# ML estimates for known or invented materials (not first-principles results)

We ran ML-r2SCAN on magnesium rhodium germanide (MgRh2Ge2) (No. 11) and found that its wavelength of the dip in R(λ) is 552 nm.
When Ba2Ir2Bi (Immm) is calculated with ML-r2SCAN+rVV10, the wavelength of the dip in R(λ) is 462 nm.
We ran ML-r2SCAN on Sr3Ca8YMg4 intermetallic (No. 63) and found that its wavelength of the dip in R(λ) is 451 nm.
We ran ML-r2SCAN on Mg3Al9Ag5 intermetallic (No. 227) and found that its wavelength of the dip in R(λ) is 608 nm.
When Ho6AsS5 (C2/m) is calculated with ML-r2SCAN+rVV10, the wavelength of the dip in R(λ) is 453 nm.
When calcium indium silicide (Ca2In3Si4) (No. 36) is calculated with ML-r2SCAN, the wavelength of the dip in R(λ) is 505 nm.
We ran ML-r2SCAN on lanthanum rhodium germanide (La2RhGe2) (No. 12) and found that its wavelength of the dip in R(λ) is 571 nm.
When PtMg3 intermetallic (No. 221) is calculated with ML-r2SCAN, the wavelength of the dip in R(λ) is 494 nm.